Neural-network predictions for possibly hypothetical materials (not first-principles results)

Al(001)/graphite-type C(0001) | ML-r2SCAN+rVV10 (remark: this method failed a lab check) | work of separation 0.3 J/m²